Calculated results with some random noise added

Crystal  Symmetry  Case  Theory  Remark  Result
monoclinic HfO2  -  C on the O site paired with C on the O site  approximate HSE06  C_O–C_O(+4) has rearranged away from the named sites; a level of C_O–C_O may be missing  transition level above valence band (+4/+2) 2.01 eV
beta-Ga2O3  C2/m  nearest-neighbor pair of titanium in place of one gallium atom and carbon on the oxygen site  approximate HSE06  -  ε(+3/+1) above the valence band maximum 1.66 eV
α-Al2O3  -  nearest-neighbour configuration of Ga occupying one Al site and Ga substituting for Al  approximate HSE06  some electrons of Ga_Al–Ga_Al(-2) may be the host's own  energy of the 0/-2 transition above the valence band top 7.3 eV
4H-SiC  -  substitutional Be on the Si sublattice beside B in place of one Si atom  approximate HSE06  -  E(-1/-2) − E_VBM 1.05 eV
monoclinic ZrO2  -  Ge at a Zr site beside Ga in place of one Zr atom  approximate HSE06  the host may rearrange around Ga_Zr–Ge_Zr(+1); the host may rearrange around Ga_Zr–Ge_Zr(+2)  +2/+1 ionization level above the VBM 0.62 eV
CaF2  Fm-3m  complex of substitutional O on the F sublattice and a F vacancy  approximate HSE06  -  transition level above valence band (-1/-2) 9.43 eV
HfZrO4  Pc  nearest-neighbor pair of substitutional La on the Hf sublattice and La replacing a Hf atom, an ordered alloy  approximate HSE06  the host may rearrange around La_Hf–La_Hf(+2); the host may rearrange around La_Hf–La_Hf(0); La_Hf–La_Hf can rearrange into a lower defect  +2/0 level, VBM-referenced 0.6 eV
bixbyite In2O3  -  complex of Mg replacing an In atom and Ti substituting for In  approximate HSE06  the host may rearrange around Mg_In–Ti_In(+2)  transition level above valence band (+2/+1) 0.46 eV